Estimates, from a fitted model

# ML-estimated thermal conductivity λ [W/m·K]; ML-estimated highest optical phonon frequency [THz]
FeAs0.9P0.1 3.51, 10.9
NbAlSn 7.5, 10.8
Mg₂Si₀.₆₁Sn₀.₃₉ 4.03, 8.10
Al₁₂TcP₂Rh 11.7, 13.4
Ba2EuS3 [P-3m1] 2.13, 6.54
Zn₂Ge 21.4, 5.63
Sr₀.₂La₁.₅V₁.₈Mo₀.₅O₆ [Pnma] 3.09, 21.6
YbZn₂Bi₂ 1.92, 4.94
K₃Ga₂As₃ 2.02, 7.87
Nb₄SnTe₄ 1.27, 7.58
LiTmS₂ 3.18, 9.66
GdNiH₃SeO₇ 1.75, 64.7
Cs4Gd4Hf4ZrO18 1.71, 22.1
HgSbSCl₂ 0.51, 10.6
LiY0.4Lu0.6F4 4.11, 14.8
NaBGe₂O₆ 3.56, 35.4